* Mg impurity in Co at T = 450 K: ML-DFT-r2SCAN intergranular segregation free energy -0.55 eV